# Output of a DFT surrogate (not calculations)

We ran ML-r2SCAN on Ti15NbN8 (Imm2) and found that its B0 is 201 GPa. When LaZn3As3 (P63/mmc, #194) is calculated with ML-r²SCAN+rVV10, the B0 is 71 GPa. When Ca5Mg3F (I4/mcm, #140) is calculated with ML-r2SCAN, the B0 is 27.7 GPa. We ran ML-r²SCAN+rVV10 on AgTiNbO5 (P-1, #2) and found that its B0 is 99 GPa. We ran ML-r2SCAN on ordered Ga0.25Al0.75Sb (P-43m, #215) and found that its B0 is 55 GPa. We ran ML-r2SCAN on SrMg2Rh2 (I4/mmm, #139) and found that its B0 is 68 GPa. We ran ML-r²SCAN+rVV10 on C14H32I6P2Te (P-1, #2) and found that its B0 is 11.1 GPa. We ran ML-r²SCAN+rVV10 on Te2CrO7 (Pmn21) and found that its B0 is 38.8 GPa. When BaZn3GeMoO8 (P63, #173) is calculated with ML-r2SCAN, the B0 is 103 GPa. We ran ML-r2SCAN on CaMn4Al8 (I4/mmm) and found that its B0 is 84 GPa. When CaMnRuO6 (P312, #149) is calculated with ML-r²SCAN+U, the B0 is 109 GPa. We ran ML-r²SCAN+rVV10 on Cs5InS4 (P21/m, #11) and found that its B0 is 17.3 GPa. We ran ML-r2SCAN on Sc2MnZn2Cu2Se5 (P3m1, #156) and found that its B0 is 74 GPa. When Y3La5O12 (Ia-3d, #230) is calculated with ML-r2SCAN, the B0 is 111 GPa. We ran ML-r2SCAN on YMg4Zr3 (P4/mmm, #123) and found that its B0 is 60 GPa. We ran ML-r2SCAN on K3SrAc2O6 (C2/m, #12) and found that its B0 is 57 GPa. When F3AgAu4 (P4/mmm, #123) is calculated with ML-r2SCAN, the B0 is 96 GPa. When HfZr2Mn8Al (Cm) is calculated with ML-r2SCAN, the B0 is 77 GPa. We ran ML-r2SCAN on Tl3Zn3In2Ga (Imm2) and found that its B0 is 44.3 GPa. We ran ML-r2SCAN on LuAgSb2 (P4/nmm, #129) and found that its B0 is 71 GPa. We ran ML-r²SCAN+rVV10 on Ba3Be2As4 (C2/m, #12) and found that its B0 is 48.0 GPa. We ran ML-r2SCAN on YIr2Ga3 (Cmcm) and found that its B0 is 144 GPa. When MgPdCuAu (Pmmm, #47) is calculated with ML-r2SCAN, the B0 is 135 GPa. We ran ML-r2SCAN on TiLa3O6 (P63cm, #185) and found that its B0 is 119 GPa. We ran ML-r²SCAN+U on Rb4CoO4 (P-1) and found that its B0 is 32.5 GPa. We ran ML-r2SCAN on La2AlSi3 (P-62m, #189) and found that its B0 is 78 GPa. When CaTaO2N (C2, #5) is calculated with ML-r2SCAN, the B0 is 166 GPa. When AlNiPt6N8 (I41/a) is calculated with ML-r2SCAN, the B0 is 254 GPa. We ran ML-r2SCAN on Na3Y4KSe4S4 (C2/m, #12) and found that its B0 is 43.7 GPa. When ordered Ba0.75Sr0.25S (Pm-3m, #221) is calculated with ML-r²SCAN+rVV10, the B0 is 47.9 GPa. We ran ML-r2SCAN on HgTeS3 (Pbca, #61) and found that its B0 is 18.8 GPa. When ScNi6Ge6 (P6/mmm) is calculated with ML-r2SCAN, the B0 is 158 GPa.